Values estimated by a neural network for possibly hypothetical materials (not first-principles results).

Q: What does ML-r²SCAN+rVV10 give for N6 Sn1 W2 Zr1 [P2$_1$/c]?
A: The hole effective mass is 1.13 m₀.